Estimates, from a fitted model

Columns: ML-estimated heat of formation [eV/atom]; ML-estimated linear thermal expansion coefficient [10⁻⁶/K]
AgI3O2F12 = -1.4 27.4
K2BaReCl8 = -1.8 28.5
SiAu = -0.05 12.9
Ca3Mo2As6 = -0.72 12.1
K4Ti3PbS2O15 = -2.4 14.6
Li1.2K1.8AlN2 = -0.72 19.3
Ba2MgH6 = -0.54 15.9
Si6H4S4 = -0.29 15.7
BrF = -0.58 45.7
Sm3YCd4 = -0.40 14.8
ZrI4 = -1.0 29.3
K0.94Na0.06ClO3 = -0.8 50.7
V3Ta8 = -0.02 7.4
TeBr4 = -0.39 36.0
TiGeO4 = -2.6 6.9
TaSn3 = -0.10 12.0
GePdBr4 = -0.67 23.4
CsF2 = -2.0 33.8
CaP2C6Se6O12 = -1.2 20.4
Ni3N2 = 0.03 12.2
K3WN3 = -0.54 23.9
Sr7Hf4O19 = -3.3 10.5
AlPd2Te = -0.66 15.1
Ru3Ga = -0.10 9.5